Formula; Space group; System; Functional; Result
Nb11Fe3P6C8; C2; (20-1) surface; ML-BEEF-vdW, on RPBE's structures; E_ads of OH (BEEF-vdW) -0.70 eV
Ta₂Sb₂PbWO₁₂(012) slab; Pna2₁; -; ML-RPBE; E_ads of OH (RPBE) 0.35 eV